Estimates for ideal, clean interfaces

Crystal; Functional; Remark; Work of separation W_sep [J m⁻²]
I41/amd Sn(110) on Pm-3m Mg3NF3(100); surrogate r2SCAN+rVV10; this method failed a lab check: work of separation; 0.52
Fd-3m HfW2(110) on Pnma TiB(101); surrogate r2SCAN+rVV10; -; 5.09
P6/mmm ThNi2(0001) on Im-3m W(111); surrogate r2SCAN+rVV10; -; 5
Ba2ZnAs2(010) (Ibam) covered by TiSi2(111) (Fddd); surrogate r2SCAN+rVV10; this method failed a lab check: work of separation; 0.89
Hf(0001) in contact with HfGeO4(001); surrogate r2SCAN+rVV10; this method failed a lab check: a work of adhesion's change between two substrates; 3.58
Cu2SnTe3(010) (Imm2) covered by Mo5Si3(110) (I4/mcm); surrogate r2SCAN+rVV10; -; 2.21
RuS2(100) (Pa-3) covered by LiBr(110) (Fm-3m); surrogate r2SCAN+rVV10; -; 0.67
Pnma CaZrO3(001) on P213 ZrOS(110); surrogate r2SCAN+rVV10; -; 1.88
Pm-3m LuPd(111) on Fd-3m Ge(100); surrogate r2SCAN+rVV10; this method failed a lab check: work of separation; 2.65
WSe2(0001) (P63/mmc) covered by CrSb(0001) (P63/mmc); surrogate r2SCAN+rVV10; this method failed a lab check: work of separation; 0.58
YScO3(110) (Pnma) covered by SrO(100) (Fm-3m); surrogate r2SCAN+rVV10; -; 0.83
NdMg2(110) (Fd-3m) covered by TiO(20-1) (C2/m); surrogate r2SCAN+rVV10; -; 1.97
InI(010) (Cmcm) covered by Ni2Si(001) (Pnma); surrogate r2SCAN+rVV10; this method failed a lab check: work of separation; 1.34
Th(100) (Fm-3m) covered by NbSi2(0001) (P6222); surrogate r2SCAN+rVV10; -; 2.92
NdZn(100) (Pm-3m) covered by Ru5Si3(010) (Pbam); surrogate r2SCAN+rVV10; -; 3.72
I4/mmm NbPd3(001) on P4/nmm PbClF(001); surrogate r2SCAN+rVV10; this method failed a lab check: work of separation; 1.4
Sn(100) in contact with corundum-structured Al2O3(01−12); surrogate r2SCAN+rVV10; this method failed a lab check: a work of adhesion's change between two substrates; 0.52
CuAl2(101) (I4/mcm) covered by Co(100) (Fm-3m); surrogate r2SCAN+rVV10; -; 3.67
NiAl(110) (Pm-3m) covered by TiSi2(010) (Cmcm); surrogate r2SCAN+rVV10; -; 3.05
Pm-3n W(100) on Pm-3m MgAu(100); surrogate r2SCAN+rVV10; -; 3.44
AlSb(110) (F-43m) covered by Ni3Se2(10-11) (R32); surrogate r2SCAN+rVV10; this method failed a lab check: work of separation; 0.86
CaHBr(001) (P4/nmm) covered by Co(100) (Fm-3m); surrogate r2SCAN+rVV10; this method failed a lab check: work of separation; 0.23
TbPO4(110) (I41/amd) covered by ScVO4(110) (I41/amd); surrogate r2SCAN+rVV10; -; 1.54
Pd(111) in contact with C-terminated Ti3AlC(001); surrogate r2SCAN+rVV10; this method has passed no lab check, and failed one on pairs that react; 4.03